# Machine-learning estimates for known or invented materials (not first-principles results)

[ML-r2SCAN] LaNiP (lanthanum nickel phosphide) [P-6m2]: width of the hyperbolic region = 0.000 eV
[ML-r2SCAN] TaRhAu2 intermetallic [I-4m2]: width of the hyperbolic region = 0.000 eV
[ML-r2SCAN] Y2NiAl3 intermetallic [P6_3/mmc]: width of the hyperbolic region = 0.000 eV
[ML-r2SCAN] CaSn8Ru8Rh3N2 [I4/mmm]: width of the hyperbolic region = 0.000 eV